Estimates only: a machine-learned model predicted what each named method would give, and no value below is a calculation or measurement. Some random noise has been added.

At the ML-r2SCAN level, the dopant segregation energy (positive if the dopant prefers the semiconductor interior to every interface site) for interstitial Sc at the boundary between SiGe(001) and a film of MoIr (relaxed from COD 1523679) (remark: an idealized interface) is about -3.6 eV.
Evaluating the segregation energy (final minus initial energy as the dopant leaves the semiconductor interior for the best interface site) for the ZrSi2 (C49)/Ge(110) heterointerface hosting C on the Ge sublattice (remark: an idealized interface) with ML-r2SCAN gives about -1.8 eV.
In the case of the amorphous Ta0.9Nb0.1O2.5/Si(001) interface with Zn at an interstitial site (remark: an idealized interface; a learned potential made the glass), the energy of segregation (dopant at the optimal interface site minus dopant in the semiconductor) from ML-r2SCAN is -0.8 eV.
Density functional theory with ML-r2SCAN puts the best-site segregation energy (interface minus semiconductor interior) for the Te_Si substitutional defect at the plane of contact between W (bcc) and SiGe(001) (remark: an idealized interface) at about -1.7 eV.
In ML-r2SCAN, the dopant segregation energy (best interface site relative to the semiconductor interior, negative if the interface is preferred) associated with Hf at an interstitial site at the interface of Si(001) with an overlayer of Nb3Pt (remark: an idealized interface) is -2.7 eV.
The solute segregation energy (energy with the dopant at its preferred interface site less that with it in the semiconductor) for interstitial vanadium at the Si(111) face beneath a layer of Pt2Si (remark: an idealized interface), according to ML-r2SCAN, is -1.9 eV.
[ML-r2SCAN] The interfacial segregation energy for an extra Pd atom between lattice sites at the RhSn2 (relaxed from COD 1523795)/Si(001) interface (remark: an idealized interface) is -1.89 eV.
Checked the ML-r2SCAN bulk-to-interface transfer energy (dopant energy at the best interface site minus that in the semiconductor) for amorphous In0.9P0.1O1.6 on Si(001) with Hf at an interstitial site at the interface (remark: an idealized interface; a learned potential made the glass) and got -7.1 eV.
Evaluating the minimum segregation energy (interface minus semiconductor interior, at the most favourable site) for N substituting for Si at the boundary between Si(001) and a film of amorphous Nb2O5 (remark: an idealized interface; a learned potential made the glass) with ML-r2SCAN gives -2.6 eV.
We report the ML-r2SCAN minimum segregation energy (interface minus semiconductor interior, at the most favourable site) for substitutional As at the junction of ScRh3 (relaxed from COD 2310176) and Si(001) (remark: an idealized interface) as -0.4 eV.
At the ML-r2SCAN level, the solute segregation energy (energy with the dopant at its preferred interface site less that with it in the semiconductor) for an interface between Ga and SiGe(001) containing vanadium at an interstitial site (remark: an idealized interface) is about -1.8 eV.
In the case of an interstitial Li atom located at the Si(111)/Er boundary (remark: an idealized interface), the minimum segregation energy (interface minus semiconductor interior, at the most favourable site) from ML-r2SCAN is about -0.2 eV.
If you need the interfacial segregation energy for one W atom in an interstitial position at the interface of amorphous Hf0.7Al0.3O1.59N0.18 on SiGe(001) (remark: an idealized interface; a learned potential made the glass), ML-r2SCAN gives 0.3 eV.
